Crystal & Method & Remark & Result \\
\hline
In$_{0.75}$Ga$_{0.25}$As$_{0.8125}$Sb$_{0.1875}$/AlP$_{0.0625}$Sb$_{0.9375}$ grown on GaSb(001) & ML-HSE06+SOC & this method failed a lab check & conduction band lineup (AlP$_{0.0625}$Sb$_{0.9375}$ measured from In$_{0.75}$Ga$_{0.25}$As$_{0.8125}$Sb$_{0.1875}$) 1.3 eV \\
In0.8125Ga0.1875As0.875Sb0.125/In0.625Al0.375As on InP(001) & ML-HSE06+SOC & this method failed a lab check & conduction band lineup (In$_{0.625}$Al$_{0.375}$As measured from In$_{0.8125}$Ga$_{0.1875}$As$_{0.875}$Sb$_{0.125}$) 0.5 eV \\
Hg$_{0.5}$Cd$_{0.5}$Te/Cd$_{0.6875}$Mg$_{0.3125}$Te grown on InSb(110) & ML-HSE06+SOC & this method failed a lab check & conduction band lineup (Cd$_{0.6875}$Mg$_{0.3125}$Te measured from Hg$_{0.5}$Cd$_{0.5}$Te) 0.9 eV \\
Al0.8125Ga0.1875As/AlAs on AlAs(110) & ML-HSE06+SOC & this method failed a lab check & conduction band lineup (AlAs measured from Al$_{0.8125}$Ga$_{0.1875}$As) -0.1 eV \\